Calculated results with some random noise added

Compound  Space group  Case  Functional  Remark  Result
Y2O3  -  vacancy-assisted C on O sites (with V_O) carrying total charge 0, bixbyite  approximate r2SCAN  -  migration enthalpy (in all three dimensions) 2.16 eV
monoclinic HfO2  -  Lu on the Hf site next to Sc substituting for Hf  approximate HSE06  -  binding energy when E_F lies at mid-gap -0.26 eV
α-Al2O3  -  C on the Al sublattice next to Ge on the Al sublattice  approximate HSE06  -  binding energy (positive if they attract) (between neutral defects) 2.62 eV
zinc-blende GaP  -  Mg occupying one Ga site and a vacancy on the Ga sublattice on neighbouring sites  approximate HSE06  Mg_Ga–v_Ga(0) can rearrange into a lower defect; Mg_Ga–v_Ga can rearrange into a lower defect; v_Ga can rearrange into a lower defect  association energy for Mg_Ga(-1) + v_Ga(0) + h⁺ → Mg_Ga–v_Ga(0) 1.34 eV
3C-SiC  -  Si-site Sb with an adjacent Si vacancy in charge state 0, unpaired electrons: 1  approximate HSE06  -  migration barrier (in all three dimensions) 4.93 eV
hexagonal GeO2  -  nearest-neighbour configuration of P substituting for Ge and substitutional Y on the Ge site  approximate HSE06  -  position of the +1/0 level above the VBM 0.94 eV
hexagonal BN  -  O at a site normally held by N as a nearest neighbour of substitutional O on the N site  approximate HSE06  the host may rearrange around O_N–O_N(-2)  location of ε(-1/-2) above the valence band edge 5.31 eV
zinc-blende InP  -  Sn replacing an In atom next to a missing In atom  approximate HSE06  Sn_In–v_In(0) can rearrange into a lower defect; Sn_In–v_In can rearrange into a lower defect  0/-1 ionization level above the VBM -0.01 eV
diamond cubic Si  Fd-3m  Pt substituting for Si paired with a S_Si substitution  approximate HSE06  -  binding energy, neutral complex from neutral partners 1.82 eV
WS2  -  diffusing Mo interstitials carrying total charge +1, bulk 2H, unpaired electrons: 5  approximate HSE06  r2SCAN's barrier changed by -0.10 eV from the smaller supercell to the larger, so it may not be converged in the cell's size  migration barrier (within the (0 0 1) plane) 1.13 eV
GaSb-I  -  first-neighbour pair formed by Si substituting for Sb and Si occupying one Sb site  approximate HSE06  -  binding energy of the neutral pair -0.36 eV
monoclinic Ga2O3  -  complex of substitutional In on the Ga sublattice and In substituting for Ga  approximate HSE06  -  energy gain upon In_Ga(0) + In_Ga(0) → In_Ga–In_Ga(0) -0.07 eV
tetragonal SrTiO3  -  nearest-neighbor pair of Na in place of one Sr atom and Al at a Ti site  approximate HSE06  sensitive to the host's soft mode; the perfect host can distort, which the reference lacks  binding energy of the -2 complex -0.69 eV
zinc-blende GaAs  F-43m  complex of zinc substituting for gallium and a missing gallium atom  approximate HSE06  Zn_Ga–v_Ga can rearrange into a lower defect; v_Ga can rearrange into a lower defect  binding energy (positive if they attract) (Fermi level at mid-gap) -0.15 eV
cubic In2O3  -  N_O substitutional defect with a single Ti atom replacing In as its nearest neighbour  approximate HSE06  -  binding energy in the neutral charge state 1.54 eV
ZnTe  F-43m  migration of interstitial Fe, zinc-blende, charge 0, unpaired electrons: 2  approximate HSE06  The search reached its limit of time before it had tried every likely hop, so a lower path is likelier than usual; By HSE06's final energies the form with 4 unpaired electrons is 0.06 eV lower, but its own barrier failed a test  migration barrier (in all three dimensions) 0.89 eV